Machine-learning estimates, not calculations

## Pnnm CuSe2(001) on Fm-3m LiBr(100)
surrogate r²SCAN+rVV10 results
remark: this method failed a lab check: work of separation
work of separation (WoS): 0.3 J m⁻²

## ditellurium pentoxide (001) grown on lead fluoride (111)
surrogate r²SCAN+rVV10 results
work of separation (WoS): 0.6 J m⁻²

## SmRh(110) grown on sodium oxide (111)
surrogate r²SCAN+rVV10 results
remark: this method failed a lab check: work of separation
work of separation (WoS): 1.1 J m⁻²

## CuZn(110) in contact with beryllium aluminate (100)
surrogate r²SCAN+rVV10 results
remark: this method failed a lab check: a work of adhesion's change between two substrates
interfacial cleavage energy: 1.3 J m⁻²